Estimated by a model fitted to DFT

## CuAu-type InGaAs2, Sb on Ga's site next to a vacancy of As, an ordered alloy
estimated HSE06 results
binding energy (attraction positive) for Sb_Ga(+2) + v_As(+1) + e⁻ → Sb_Ga–v_As(+2): 0.28 eV

## polar orthorhombic HfO2, P substituting for Hf paired with one Ag atom in place of a host Hf atom at nearest-neighbour distance
ML-HSE06 results
pair binding energy at total charge -2: 1.19 eV

## beta-Si3N4, nearest-neighbour configuration of the Ca_Si substitutional defect and the V_N defect
ML-predicted HSE06 results
binding energy evaluated at mid-gap: 3.69 eV

## romarchite (SnO), K_Sn substitutional defect with the As_Sn substitutional defect as its nearest neighbour
ML-estimated HSE06 results
charge-neutral pair binding energy: 1.09 eV

## cubic BAs, substitutional N on the As site paired with an interstitial As atom at nearest-neighbour distance
ML-estimated HSE06 results
binding energy evaluated at the conduction band's bottom: 1.53 eV

## diamond cubic Si (space group Fd-3m), interstitial Co and an interstitial H atom side by side
surrogate HSE06 results
binding energy of the 0 complex: 1.27 eV

## fluorite CaF2, Al occupying one Ca site paired with one Cr atom in an interstitial position at nearest-neighbour distance
surrogate HSE06 results
binding energy of the complex formed via Al_Ca(0) + Cr_i(0) → Al_Ca–Cr_i(0): 1.51 eV

## MgO (space group Fm-3m), one I atom in place of a host O atom and Mn substituting for Mg on neighbouring sites
estimated HSE06 results
binding energy (positive if they attract) (between neutral defects): 2.25 eV